Surrogate-model predictions

[ML-estimated r²SCAN+rVV10] I4/m Hf5Te4(100) on F-43m BN(100) (remark: this method failed a lab check: work of separation): work of separation = 1.73 J/m²
[ML-estimated r²SCAN+rVV10] Zn(0001) on SrMoO4(112) (scheelite structure) (remark: this method failed a lab check: a work of adhesion's change between two substrates): work of separation = 0.43 J/m²
[ML-estimated r²SCAN+rVV10] Rh (001)/ZrN (110) interface (remark: this method has passed no lab check, and failed one on pairs that react): work of separation = 4.58 J/m²
[ML-estimated r²SCAN+rVV10] Im-3m K (110) on Pm-3m Na3OCl (110) (remark: this method failed a lab check: work of separation): work of separation = 0.36 J/m²
[ML-estimated r²SCAN+rVV10] Pm-3m NbIr3(100) on C2/m Nb6C5(021): work of separation = 4.04 J/m²
[ML-estimated r²SCAN+rVV10] Pm-3m YbIn (110) on P-3m1 Co2AlSi2 (0001): work of separation = 2.39 J/m²
[ML-estimated r²SCAN+rVV10] Pt(001) on LaGaO3(010) (orthorhombic perovskite structure) (remark: this method failed a lab check: a work of adhesion's change between two substrates): work of separation = 2.19 J/m²
[ML-estimated r²SCAN+rVV10] I4/mcm BaTe2 (101) on P63mc BeO (10-10): work of separation = 0.44 J/m²
[ML-estimated r²SCAN+rVV10] Pm-3m TbZn (110) on Pm-3m Ni3Ge (110): work of separation = 4.02 J/m²
[ML-estimated r²SCAN+rVV10] P63/mmc Pm (0001) on I4/mcm Mo2B (101): work of separation = 3.44 J/m²
[ML-estimated r²SCAN+rVV10] Pm-3m YPd3(111) on R-3m Bi(01-12): work of separation = 1.87 J/m²
[ML-estimated r²SCAN+rVV10] Pm-3m PrHg (111) on Fm-3m PbF2 (111) (remark: this method failed a lab check: work of separation): work of separation = 1.85 J/m²